| Formula | Symmetry | Method | Universal anisotropic index |
|---|---|---|---|
| Gd5As2O10Br | C2/m | ML-r2SCAN meta-GGA | 1.05 |
| lead carbonate chloride | P4/mbm | ML-r2SCAN meta-GGA | 0.52 |